ReCrLi$_{4}$O$_{6}$ [C2] was studied in ML-r2SCAN+U and HSE06, where its electronic permittivity equals 4.6.

Within ML-r²SCAN, TaBa$_{16}$P$_{7}$O$_{24}$N$_{8}$ [Cm] is found to have an electronic permittivity of 3.6.

Mg$_{3}$B$_{3}$N$_{5}$ [Pnma] was studied in ML-r²SCAN, where its electronic permittivity equals 3.5.

Within ML-r²SCAN, InNbO3 [P21/c] is found to have an electronic permittivity by r2SCAN of 7.6.

Within ML-r²SCAN, CaMoO4 [I41/amd] is found to have an electronic permittivity of 3.2.

Within ML-r²SCAN, Be7CdCu8Ge4O20 [P21] is found to have an electronic permittivity by r2SCAN of 4.5.

Ag2B2Se3S [C2] was studied in ML-r²SCAN, where its electronic permittivity equals 7.9.

triclinic Mo7CuCrTi8Mg7O48 [P-1] was studied in ML-HSE06, where its electronic permittivity equals 4.4.

In$_{2}$Mn$_{2}$O$_{7}$ [Fd$\bar{3}$m] was studied in ML-r2SCAN+rVV10 and HSE06, where its electronic permittivity equals 6.3.

SnMn$_{2}$SiO$_{6}$ [Pm] was studied in ML-HSE06, where its electronic permittivity equals 3.4.

Ti$_{2}$Ir$_{5}$LiO$_{12}$ [Pbam] was studied in ML-r2SCANh, where its electronic permittivity equals 7.9.

Within ML-HSE06, spinel Mn$_{2}$CoO$_{4}$ is found to have an electronic permittivity of 4.9.